Calculated results with some random noise added

approximate HSE06 gives V(O)-C(Al) in alpha-aluminum oxide (space group No. 167) (remark: C_Al–v_O can rearrange into a lower defect) a binding energy (> 0 is attractive) for neutral pair from neutral constituents of 1.77 eV.

approximate HSE06 gives H(i)-O(P) in InP (indium(III) phosphide) (remark: O_P–H_i(0) has rearranged away from the named sites) a binding energy (> 0 is attractive) for EF at the CBM of 1.43 eV.

approximate HSE06 gives P(Si)-Cl(C) in 4H-silicon carbide (space group No. 186) a binding energy (> 0 is attractive) for Cl(C)⁺ + P(Si)⁺ → (Cl(C)–P(Si))²⁺ of 0.92 eV.

approximate HSE06 gives F(i)-B(Ga) in GaN (gallium(III) nitride) (remark: B_Ga–F_i can rearrange into a lower defect; F_i can rearrange into a lower defect) a binding energy (> 0 is attractive) for neutral pair from neutral constituents of 1.09 eV.

approximate HSE06 gives Cl(i)-As(Si) in Si (silicon) a binding energy (> 0 is attractive) for As(Si)⁺ + Cl(i)⁺ → (As(Si)–Cl(i))²⁺ of -0.31 eV.

approximate HSE06 predicts that W(Hf)-La(Hf) in m-hafnia has a binding energy (> 0 is attractive) for La(Hf)⁻ + W(Hf)⁺ → (La(Hf)–W(Hf))⁰ of 0.49 eV.

approximate HSE06 gives V(Si)-F(O) in alpha-quartz silicon dioxide (space group No. 154) a binding energy (> 0 is attractive) for EF at the VBM of 3.39 eV.

approximate HSE06 predicts that Si(B)-Be(B) in h-boron nitride has a binding energy (> 0 is attractive) for EF at the VBM of 0.41 eV.

approximate HSE06 predicts that H(i)-F(i) in cubic indium(III) oxide (remark: F_i(+1) can rearrange into a lower defect; F_i can rearrange into a lower defect) has a binding energy (> 0 is attractive) for Fermi level at the host's own trapped hole's level of 0.23 eV.

approximate HSE06 predicts that La(Hf)-Al(Zr) in ordered Hf0.5Zr0.5O2 (space group No. 7) (an ordered alloy) (remark: the host may rearrange around Al_Zr–La_Hf(0)) has a binding energy (> 0 is attractive) for Al(Zr)⁰ + La(Hf)⁰ → (Al(Zr)–La(Hf))⁰ of 1.07 eV.

approximate HSE06 predicts that C(O)-Al(Zr) in monoclinic zirconium dioxide has a binding energy (> 0 is attractive) for Al(Zr)⁻ + C(O)³⁺ → (Al(Zr)–C(O))²⁺ of 2.53 eV.

approximate HSE06 predicts that Y(La)-Al(La) in hexagonal lanthana has a binding energy (> 0 is attractive) for EF at midgap of 0.33 eV.